# Properties predicted by machine learning (not simulated directly)

## Y₂IrPtGa₄ (#53)
ML-DFT (r2SCAN) results
DOS at EF: 0.44 per eV per atom

## Ni6MnSb2 (Cmcm)
ML-DFT (r2SCAN) results
DOS at EF: 0.52 per eV per atom

## Ta4CoSi (P4/mcc)
ML-DFT (r2SCAN) results
DOS at EF: 0.70 per eV per atom

## TiNbC (#189)
ML-DFT (r2SCAN) results
DOS at EF: 0.51 per eV per atom

## Y₅Au₂In₄ (#55)
ML-DFT (r2SCAN) results
DOS at EF: 0.53 per eV per atom

## Hf₃Au₂Al₄ (#12)
ML-DFT (r2SCAN) results
DOS at EF: 0.42 per eV per atom

## ZrMg2Si2 (Cmcm)
ML-DFT (r2SCAN) results
DOS at EF: 0.30 per eV per atom

## Ta₄ZnCr₆CdRh₂ (#63)
ML-DFT (r2SCAN) results
DOS at EF: 0.53 per eV per atom

## NbCuGaAl (#47)
ML-DFT (r2SCAN) results
DOS at EF: 0.22 per eV per atom

## VCo₆Ag (#123)
ML-DFT (r2SCAN) results
DOS at EF: 0.7 per eV per atom

## Sn₂YTe₃ (#12)
ML-r2SCAN+rVV10 results
DOS at EF: 0.37 per eV per atom

## NbAs (#225)
ML-DFT (r2SCAN) results
DOS at EF: 0.68 per eV per atom

## Ra₃Sc₇Ge₄ (#69)
ML-DFT (r2SCAN) results
DOS at EF: 0.49 per eV per atom

## GdBe₁₃ (#226)
ML-DFT (r2SCAN) results
DOS at EF: 0.17 per eV per atom

## HfTiAs (#139)
ML-DFT (r2SCAN) results
DOS at EF: 0.42 per eV per atom

## Hf₂Ir₂Mg (#15)
ML-DFT (r2SCAN) results
DOS at EF: 0.63 per eV per atom

## Sr₂Cu₅Si₃ (#99)
ML-DFT (r2SCAN) results
DOS at EF: 0.37 per eV per atom

## Ce₂Au₂SbP (#187)
ML-r2SCAN+rVV10 results
DOS at EF: 0.15 per eV per atom

## Cu₅P (#65)
ML-DFT (r2SCAN) results
DOS at EF: 0.30 per eV per atom

## ErNiGa5 (P4/mmm)
ML-DFT (r2SCAN) results
DOS at EF: 0.33 per eV per atom

## Sr2CuN (Ibam)
ML-DFT (r2SCAN) results
DOS at EF: 0.11 per eV per atom

## NiMg₃Ir₄ (#71)
ML-DFT (r2SCAN) results
DOS at EF: 0.59 per eV per atom

## Ca₂Pt₃InGe₄ (#115)
ML-DFT (r2SCAN) results
DOS at EF: 0.37 per eV per atom

## HfNiAu₂ (#99)
ML-DFT (r2SCAN) results
DOS at EF: 0.46 per eV per atom